Machine-learning estimates, not calculations

The Se_F-V_F pair in charge state -2 in YF3 (Pnma) (orthorhombic) was studied in ML-r2SCAN, where its kinetic barrier to long-range diffusion equals 2.33 eV.
The Sn_Ti–V_Ti complex in TiC (rock-salt) was studied in ML-r2SCAN, where its hopping barrier for long-range diffusion equals 5.29 eV.
Within ML-r2SCAN, migration of interstitial fluorine in TiO2 (P42/mnm) (rutile, charge -1) is found to have a hopping barrier for long-range diffusion of 0.57 eV.
Within ML-estimated HSE06, interstitial Pd [0] in HfO2 (polar orthorhombic) is found to have a kinetic barrier to long-range diffusion of 1.15 eV.
Within ML-HSE06, Ta atom at an interstitial site, q = +5 in ZrSiO4 (zircon-type) is found to have a migration barrier of 1.11 eV.
Within estimated r2SCAN, Ni in interstitial configuration, q = +3 in tetragonal ZrO2 is found to have a hopping barrier for long-range diffusion of 2.36 eV.
Within ML-r2SCAN, substitutional I on the Si sublattice diffusing with a Si vacancy in charge state -1 in 3C-SiC is found to have a hopping barrier for long-range diffusion of 4.47 eV.
Within estimated r2SCAN, Zr atom at an interstitial site with charge +4 in GaN (P63mc) (wurtzite) is found to have an activation energy for migration of 1.74 eV.
Within estimated r2SCAN, the Ge interstitial in the 0 charge state in bulk 2H-WSe2 is found to have a migration barrier of 1.08 eV.
Within surrogate HSE06, Zn-site Ti with an adjacent Zn vacancy with charge 0 in wurtzite ZnO is found to have an activation energy for migration of 1.52 eV.
Sb in interstitial configuration in charge state +3 in MgO (rock-salt) was studied in estimated r2SCAN, where its energy barrier for diffusion (excluding formation) equals 2.06 eV.
Interstitially diffusing Cr, q = +1 in quartz-type GeO2 was studied in ML-predicted HSE06, where its diffusion barrier equals 0.3 eV.